Estimated by a model fitted to DFT

Task: estimate the estimated HSE result for Br migration by the interstitial mechanism in WSe2 (P63/mmc) (bulk 2H, charge -1).
Answer: migration barrier 1.31 eV

Q: What does estimated HSE give for Y on Ga's site next to interstitial Cr in zinc-blende GaAs (F-43m)?
A: The binding energy Eb for (Y_Ga-Crᵢ)⁺² from Y_Ga⁰ + Crᵢ⁺² (positive if bound) is 0.23 eV.